## Pt2B(0001) on top of TiSi(210)
ML-r2SCAN+rVV10 results
contact potential: 0.97 eV

## Hf5Al3P(10-11) [P63/mcm] on top of Nb2B3(010)
ML-r2SCAN+rVV10 results
contact potential: -0.26 eV

## Zr2InN(0001) on top of Mo3Ga(111)
ML-r2SCAN+rVV10 results
contact potential: 0.44 eV

## P63/mmc Ti2GaC(0001) on P42/mnm RuO2(110)
ML-r2SCAN+rVV10 results
contact potential: -0.83 eV

## ScGe2(021) on top of MgAg(111)
ML-r2SCAN+rVV10 results
contact potential: 0.78 eV

## TiSi2(001) [Cmcm] on top of Cr2AlC(10-10)
ML-r2SCAN+rVV10 results
contact potential: 0.12 eV

## ScSi(010) on top of NbAs(001)
ML-r2SCAN+rVV10 results
contact potential: -1.39 eV

## NiSi(001) on top of Nb3B4(001)
ML-r2SCAN+rVV10 results
contact potential: 0.54 eV

## Ag3Sn(100) on top of Ti5Si3(0001)
ML-r2SCAN+rVV10 results
contact potential: 1.49 eV

## SiTe2(01-11) on top of TiGe2(111)
ML-r2SCAN+rVV10 results
contact potential: 0.26 eV

## Ta4AlC3(0001) on top of HfSiS(001)
ML-r2SCAN+rVV10 results
contact potential: 0.15 eV

## TaS2(0001) on top of Ru(0001)
ML-r2SCAN+rVV10 results
contact potential: 0.99 eV

## Pd2B(010) on top of Bi2Ir2O7(110)
ML-r2SCAN+rVV10 results
contact potential: 0.01 eV

## P-421c Pd4Se(001) on Pm-3n Nb3Te(111)
ML-r2SCAN+rVV10 results
contact potential: 1.09 eV

## P63/mmc NiSb(10-11) on P63/mmc Zr(10-10), fit 2
ML-r2SCAN+rVV10 results
contact potential: 0.74 eV

## P21/m HfTe3(001) on P21/c Pd7Se2(001)
ML-r2SCAN+rVV10 results
contact potential: 0.01 eV

## I4/mmm In(101) on P42/mnm MoO2(100)
ML-r2SCAN+rVV10 results
contact potential: -2.24 eV

## Ti2AlC(0001) on top of YGe(001)
ML-r2SCAN+rVV10 results
contact potential: 1.46 eV

## P63/mmc Hf(10-11) on Pm-3m ScPd3(111)
ML-r2SCAN+rVV10 results
contact potential: -0.50 eV

## Ru2Si(001) on top of Ti3InN(100)
ML-r2SCAN+rVV10 results
contact potential: 0.98 eV

## Hf3Al3C5(0001) on top of TaC(100)
ML-r2SCAN+rVV10 results
contact potential: -0.46 eV

## bcc W(110) on top of Ti2O3(01-12)
ML-r2SCAN+rVV10 results
contact potential: 1.94 eV

## MnGa(101) on top of CrB(010)
ML-r2SCAN+rVV10 results
contact potential: 0.31 eV

## Li(110) on top of Cu(110), fit 3
ML-r2SCAN+rVV10 results
contact potential: -1.29 eV

## Fm-3m Pd(100) on P63/mmc V2GaC(0001), fit 2
ML-r2SCAN+rVV10 results
contact potential: 0.30 eV

## VNi3(001) on top of hexagonal La(0001)
ML-r2SCAN+rVV10 results
contact potential: 1.42 eV

## V2GaC(0001) on top of Mg(10-11), fit 3
ML-r2SCAN+rVV10 results
contact potential: 1.06 eV

## Ni3S2(10-11) on top of CuAl(10-1)
ML-r2SCAN+rVV10 results
contact potential: 0.34 eV

## YCu5(10-10) on top of Mo3Ge(100)
ML-r2SCAN+rVV10 results
contact potential: -0.14 eV

## TiN(100) on top of TiC(100), fit 2
ML-r2SCAN+rVV10 results
contact potential: -1.74 eV

## Pt(111) on top of Fe4N(110)
ML-r2SCAN+rVV10 results
contact potential: 1.89 eV

## P63/mmc Pr(0001) on Cmcm FeAl6(001)
ML-r2SCAN+rVV10 results
contact potential: -1.07 eV